Surrogate-model predictions for possibly hypothetical materials (not calculations)

Crystal	Space group	Functional	Color coordinate L*
Ac2Mo2O5	Fddd	ML-r²SCAN+rVV10	57.1